Surrogate-model predictions

## monoclinic HfO2 in P21/c, nearest-neighbor pair of a Be interstitial and a B atom occupying a Hf site
ML-predicted HSE06 results
neutral binding energy: 5.36 eV